crystal  symmetry  functional  plasmonic quality factor −ε_1/ε_2 at 633 nm
PrNdTeO  P63mc  ML-r2SCAN+rVV10  0.04
NaLiAu4  #166  ML-DFT-r2SCAN  1.27